{"compound": "cubic Al3As4Ga", "space_group": "#215", "system": "Sb atom occupying a Ga lattice site, at the allowed chemical potentials that minimize its formation energy", "method": "ML-r2SCAN with HSE06 band edges", "remark": "further charges may be stable", "formation energy with Fermi level at valence band top (charge +1) [eV]": 0.47}
{"compound": "orthorhombic B5O12Tm3", "space_group": "#53", "system": "N atom occupying an O lattice site, at the allowed chemical potentials that minimize its formation energy", "method": "ML-r2SCAN with HSE06 band edges", "remark": "further charges may be stable", "formation energy with Fermi level at valence band top (charge +1) [eV]": 1.50}
{"compound": "tetragonal BeCd3Te4", "space_group": "#121", "system": "N atom occupying a Te lattice site, at the allowed chemical potentials that minimize its formation energy", "method": "ML-r2SCAN+rVV10 with HSE06 band edges", "remark": "further charges may be stable", "formation energy with Fermi level at valence band top (charge +1) [eV]": 4.67}
{"compound": "monoclinic AsBi2Ca6P", "space_group": "#14", "system": "H in an interstitial position, at the allowed chemical potentials that minimize its formation energy", "method": "ML-r2SCAN+rVV10 with HSE06 band edges", "remark": "further charges may be stable", "formation energy with Fermi level at valence band top (charge +1) [eV]": 0.70}
{"compound": "rhombohedral Al2B2CaO7", "space_group": "#167", "system": "La atom occupying a Ca lattice site, at the allowed chemical potentials that minimize its formation energy", "method": "ML-r2SCAN with HSE06 band edges", "remark": "further charges may be stable", "formation energy with Fermi level at valence band top (charge +1) [eV]": -3.32}
{"compound": "monoclinic As14Se3", "space_group": "#14", "system": "C atom occupying an As lattice site, at the allowed chemical potentials that minimize its formation energy", "method": "ML-r2SCAN+rVV10 with HSE06 band edges", "remark": "further charges may be stable", "formation energy with Fermi level at valence band top (charge +1) [eV]": 2.71}
{"compound": "tetragonal AlBaGaTe4", "space_group": "#125", "system": "La atom occupying a Ba lattice site, at the allowed chemical potentials that minimize its formation energy", "method": "ML-r2SCAN+rVV10 with HSE06 band edges", "remark": "further charges may be stable", "formation energy with Fermi level at valence band top (charge +1) [eV]": -0.82}
{"compound": "Zn3Sb2P4", "space_group": "P2", "system": "P vacancy, in the growth that favours it most", "method": "ML-r2SCAN+rVV10 with HSE06 band edges", "remark": "further charges may be stable", "formation energy with Fermi level at valence band top (charge +1) [eV]": 1.17}
{"compound": "orthorhombic LiScSe2SrTe", "space_group": "#63", "system": "H in an interstitial position, at the allowed chemical potentials that minimize its formation energy", "method": "ML-r2SCAN with HSE06 band edges", "remark": "further charges may be stable", "formation energy with Fermi level at valence band top (charge +1) [eV]": 0.94}
{"compound": "monoclinic Ga2Mo7O28Ti2", "space_group": "#15", "system": "P atom occupying an O lattice site, at the allowed chemical potentials that minimize its formation energy", "method": "ML-r2SCAN with HSE06 band edges", "remark": "further charges may be stable", "formation energy with Fermi level at valence band top (charge +1) [eV]": 2.59}
{"compound": "tetragonal Be4KP3", "space_group": "#123", "system": "Al atom occupying a Be lattice site, at the allowed chemical potentials that minimize its formation energy", "method": "ML-r2SCAN with HSE06 band edges", "remark": "further charges may be stable", "formation energy with Fermi level at valence band top (charge +1) [eV]": 0.05}
{"compound": "triclinic BaPd8Ra3Se12", "space_group": "#2", "system": "antisite Pd on the Ba sublattice, at the allowed chemical potentials that minimize its formation energy", "method": "ML-r2SCAN+rVV10 with HSE06 band edges", "remark": "further charges may be stable", "formation energy with Fermi level at valence band top (charge +1) [eV]": 1.36}
{"compound": "hexagonal OZn", "space_group": "#186", "system": "H in an interstitial position, at the allowed chemical potentials that minimize its formation energy", "method": "ML-r2SCAN with HSE06 band edges", "remark": "further charges may be stable", "formation energy with Fermi level at valence band top (charge +1) [eV]": -0.67}
{"compound": "SnO2", "space_group": "Pbcn", "system": "F on O's site, in the growth that favours it most", "method": "ML-r2SCAN with HSE06 band edges", "remark": "further charges may be stable", "formation energy with Fermi level at valence band top (charge +1) [eV]": -2.87}
{"compound": "majindeite (Mg2Mo3O8)", "system": "F atom occupying an O lattice site, at the allowed chemical potentials that minimize its formation energy", "method": "ML-r2SCAN with HSE06 band edges", "remark": "further charges may be stable", "formation energy with Fermi level at valence band top (charge +1) [eV]": -0.97}
{"compound": "orthorhombic CuP2Se", "space_group": "#61", "system": "H in an interstitial position, at the allowed chemical potentials that minimize its formation energy", "method": "ML-r2SCAN+rVV10 with HSE06 band edges", "remark": "further charges may be stable", "formation energy with Fermi level at valence band top (charge +1) [eV]": 0.99}
{"compound": "Al2AsP", "space_group": "I-42d", "system": "P on Al's site, in the growth that favours it most", "method": "ML-r2SCAN+rVV10 with HSE06 band edges", "remark": "further charges may be stable", "formation energy with Fermi level at valence band top (charge +1) [eV]": 0.80}
{"compound": "AlGeO3", "space_group": "P-31m", "system": "N on O's site, in the growth that favours it most", "method": "ML-r2SCAN with HSE06 band edges", "remark": "further charges may be stable", "formation energy with Fermi level at valence band top (charge +1) [eV]": 2.95}
{"compound": "orthorhombic Mg2O4Si", "space_group": "#62", "system": "Sb atom occupying an O lattice site, at the allowed chemical potentials that minimize its formation energy", "method": "ML-r2SCAN with HSE06 band edges", "remark": "further charges may be stable", "formation energy with Fermi level at valence band top (charge +1) [eV]": 1.63}
{"compound": "monoclinic O8SbTb2V", "space_group": "#14", "system": "interstitial O, at the allowed chemical potentials that minimize its formation energy", "method": "ML-r2SCAN with HSE06 band edges", "remark": "further charges may be stable", "formation energy with Fermi level at valence band top (charge +1) [eV]": 1.28}
{"compound": "CsNb4Br11", "space_group": "Pmma", "system": "Se on Br's site, in the growth that favours it most", "method": "ML-r2SCAN+rVV10 with HSE06 band edges", "remark": "further charges may be stable", "formation energy with Fermi level at valence band top (charge +1) [eV]": 0.29}
{"compound": "rhombohedral BaF6Ge", "space_group": "#166", "system": "O atom occupying a F lattice site, at the allowed chemical potentials that minimize its formation energy", "method": "ML-r2SCAN with HSE06 band edges", "remark": "further charges may be stable", "formation energy with Fermi level at valence band top (charge +1) [eV]": 0.51}
{"compound": "tetragonal F2Zn", "space_group": "#136", "system": "H in an interstitial position, at the allowed chemical potentials that minimize its formation energy", "method": "ML-r2SCAN with HSE06 band edges", "remark": "further charges may be stable", "formation energy with Fermi level at valence band top (charge +1) [eV]": -2.39}